Estimates, from a fitted model

Columns: ML-estimated bandgap [eV]; ML-estimated volume per atom [Å^3]; ML-estimated thermal conductivity [W m⁻¹ K⁻¹]
CuIn0.94Al0.06S2 is 1.56 21.0 4.09
In0.22Ga1.78HgSe4 is 1.89 25.6 1.14
SrGa1.92Sb0.08Te4 is 1.07 32.7 0.95
Al13Tl3O21 is 4.80 13.03 3.43
Cu1.96Zn0.99Ge0.28Sn0.703Pb0.037Se4 is 1.07 22.8 2.44
Eu2FeNbO7 (Fd-3m, No. 227) is 2.77 12.38 2.89
B0.3V1.7Y4O11 is 3.25 12.96 3.21
ZnHg3(OCl2)2 is 2.79 22.3 0.60
NaZn1.95Cd0.05GaO4 is 3.50 12.67 7.4
Cs0.4Rb0.6Zn4N3 is 1.50 14.54 3.47
NaTmAg2Se3 is 1.73 23.4 0.64
Ge(IO3)2 is 3.89 14.84 2.99
MgSiAs1.34P0.66 is 1.90 22.2 9.8
NaHoTe2 is 2.19 31.2 1.73
Rb3H4B7O14 is 6.63 12.03 1.76
Cs0.2K0.8Br is 6.86 38.3 1.78
CaTlAsO4 is 3.93 15.91 1.67
BaGdNaTe3 is 2.16 34.7 0.99
K2Mo0.92Re0.08O4 is 3.33 17.97 1.60
Al7GaAs8 (F-43m, No. 216) is 2.23 22.7 21.2
Sr2In2S5 is 2.86 25.4 1.33
Ta3VSe6 is 0.11 19.74 2.03
Ce0.6Pr0.4ScO3 is 3.18 13.16 2.77
K3Nd3As4S16 is 2.37 25.6 1.04
Pb0.1Sn0.9Se (Fm-3m, No. 225) is 0.21 27.5 1.32
C12H14.9Au0.1SSe2 is 2.25 11.00 2.98
Cs3.84Rb0.16EuSe4HO0.5 is 1.53 35.4 0.68
Sr6Zr5O16 is 5.46 14.13 3.97
Rb2OsCBr5O is 2.07 29.8 0.54
Zn0.04Cd0.96S is 2.46 24.8 8.5
Cs6Cd2CuI8Cl4 is 2.83 41.2 0.333
Na0.98Li0.02H is 5.34 14.25 5.6